Cu3Au(111) on MgSiN2(100) (β-NaFeO2 structure) by ML-r2SCAN+rVV10 with HSE06 band edges => electron barrier 3.4 eV
Ce2PON (space group Pbca) by ML-r2SCAN+rVV10 => estimated band gap 0.4 eV
Nb(110)/LaPO4(001) interface by ML-r2SCAN+rVV10 (remark: this method failed a lab check) => work of separation 1.2 J/m²
amorphous Ta-doped Ga2O3 (6 cation % Ta) by ML-DFT-HSE06 (remark: a learned potential made the glass) => estimated gap with tail states 4.2 eV